Rough figures, taken from calculations and perturbed at random

4H-SiC, O substituting for C directly beside substitutional S on the C site / approximate HSE06 / pair binding energy (O_C(0) + S_C(+1) → O_C–S_C(+1)) 1.36 eV
silicon, single Pt atom replacing Si paired with the In_Si substitutional defect at nearest-neighbour distance / approximate HSE06 / binding energy for all-neutral constituents 0.63 eV
hexagonal La2O3 in P-3m1, N_O substitutional defect in the first coordination shell of one Zr atom in place of a host La atom / approximate HSE06 (remark: the host may rearrange around N_O–Zr_La(+5); N_O–Zr_La(+5) may not be converged; N_O(+4) may not be converged) / defect-pair binding energy for N_O(+4) + Zr_La(+1) → N_O–Zr_La(+5) 0.74 eV
wurtzite GaN, 1NN complex of the Si-on-Ga substitution with Ca substituting for Ga / approximate HSE06 / binding energy with pair and constituents neutral 3.19 eV
rutile SnO2 in P42/mnm, substitutional N on the O site next to Zn occupying one Sn site / approximate HSE06 (remark: N_O–Zn_Sn(+5) may not be converged; N_O(+4) may not be converged; the host may rearrange around N_O(+4)) / binding energy (positive if they attract) (N_O(+4) + Zn_Sn(+1) → N_O–Zn_Sn(+5)) 5.04 eV
wurtzite AlN, complex of B replacing an Al atom and C replacing a N atom / approximate HSE06 / fixed-charge binding energy (q = 0) 0.53 eV
anatase TiO2, F on the O site beside Al substituting for Ti / approximate HSE06 / binding energy for E_F pinned at mid-gap 0.11 eV
β-Ga2O3 in C2/m, Fe in place of one Ga atom next to a H_i interstitial / approximate HSE06 / binding energy (positive if they attract) (Fe_Ga(0) + H_i(+1) → Fe_Ga–H_i(+1)) 0.26 eV
diamond-cubic Ge, first-neighbour pair formed by substitutional Al on the Ge site and S at a site normally held by Ge / approximate HSE06 / association energy for Al_Ge(-1) + S_Ge(+1) → Al_Ge–S_Ge(0) 1.06 eV
bixbyite In2O3, C in place of one O atom next to F replacing an O atom / approximate HSE06 (remark: the host may rearrange around C_O–F_O(+5); C_O–F_O(+5) may not be converged; the host may rearrange around C_O(+4)) / fixed-charge binding energy (q = +5) -1.18 eV
monoclinic HfO2 in P21/c, complex of substitutional Ca on the Hf site and a single N atom replacing O at nearest-neighbour separation / approximate HSE06 / binding energy at E_F = the conduction band's bottom -0.87 eV
bixbyite Y2O3, Si-on-Y substitution directly beside a single O interstitial / approximate HSE06 / binding energy (positive if they attract) (Si_Y(+1) + O_i(-2) → Si_Y–O_i(-1)) 1.06 eV
wurtzite ZnO, Li on the Zn site next to Si on the Zn site / approximate HSE06 (remark: a level of Li_Zn(0) may be missing; Li_Zn probably holds its hole too weakly here) / neutral binding energy 3.45 eV
zircon-type HfSiO4, P on Si's site next to a vacancy of Hf / approximate HSE06 (remark: P_Si–v_Hf can rearrange into a lower defect; v_Hf(-4) may not be converged) / pair binding energy at total charge -3 1.94 eV
α-Al2O3, C on Al's site next to interstitial H / approximate HSE06 / binding energy (positive if they attract) (C_Al(-1) + H_i(+1) → C_Al–H_i(0)) 3.68 eV
zinc-blende InP, Cd atom occupying an In site next to the P vacancy / approximate HSE06 / binding energy of the neutral pair 2.23 eV
zinc-blende GaAs in F-43m, gallium atom occupying an arsenic site next to a Ga_As substitution / approximate HSE06 / binding energy associated with Ga_As(+1) + Ga_As(+1) → Ga_As–Ga_As(+2) -0.05 eV
HfZrO4 in Pc, complex of C replacing an O atom and a Si atom occupying a Hf site, an ordered alloy / approximate HSE06 (remark: the host may rearrange around C_O–Si_Hf(+6); C_O–Si_Hf(+6) may not be converged; the host may rearrange around C_O(+6); C_O(+6) may not be converged) / fixed-charge binding energy (q = +6) 2.82 eV
h-BN in P63/mmc, Be on the B sublattice directly beside one Al atom in place of a host B atom / approximate HSE06 / association energy for Al_B(0) + Be_B(0) → Al_B–Be_B(0) 0.57 eV